ML-HSE06 predicts that rhombohedral TcIn31Sb8As24 (R3m) has a predicted band gap of 0.3 eV.